Estimated by a model fitted to DFT

- RuO2 (110) with a SrSn (010) overlayer: surrogate r2SCAN+rVV10 work of separation (WoS) 2.02 J m⁻²